Machine-learning estimates, not calculations

Compound & Functional & Remark & W_sep [J m-2] \\
\hline
V(110) on cubic perovskite-type SrVO3(110) & surrogate r2SCAN+rVV10 & this method has passed no lab check, and failed one on pairs that react & 3.08 \\
Ni3P(100)/ScPt(110) & surrogate r2SCAN+rVV10 & - & 3.12 \\
AgScO2(01-12)/KCl(100) & surrogate r2SCAN+rVV10 & - & 0.46 \\
AgCuS(001)/hexagonal ZnS(0001)A [4H polytype] & surrogate r2SCAN+rVV10 & - & 1.82 \\